# Approximate values from a learned model for possibly hypothetical materials (not first-principles results)

Formula & Space group & Theory & Result \\
\hline
Ni$_5$Tl & P$\bar{3}$m1, no. 164 & ML-r²SCAN & transport spin polarization 55 % \\
GaBiAgSr & P4/nmm, no. 129 & ML-r²SCAN+rVV10 & absorption cross section per unit volume of a small sphere in water from 400 to 700 nm 15.3 μm²/μm³ \\